Neural-network predictions for known or invented materials

ML-r2SCAN with HSE06 band edges gives a Ti5Ge3/Si(001) stack (remark: this method failed a lab check) a barrier height ΦBp of 0.80 eV.